Estimated by a model fitted to DFT

{"compound": "CuAl(10-1) on top of ScPt3(100)", "method": "ML-predicted r2SCAN+rVV10", "interfacial work of separation [J/m2]": 4.42}
{"compound": "Ti2AlN(0001) on top of Zr2Ni(211)", "method": "ML-predicted r2SCAN+rVV10", "interfacial work of separation [J/m2]": 4.06}